Estimates from a network trained on simulations for known or invented materials (not calculations)

Calculations on Li4Ti2V3O10 (P-1) with ML-r2SCAN+U yield a bulk modulus of 128 GPa.

With ML-r2SCAN+rVV10, we obtain for Hf2N2IBr (P21/m) a bulk modulus of 41 GPa.

Calculations on Sc3Bi2Se (P-3m1) with ML-r2SCAN+rVV10 yield a bulk modulus of 72 GPa.

With ML-r²SCAN, we obtain for Mg6Zn2TeSe2S5 (P-4m2) a bulk modulus of 57 GPa.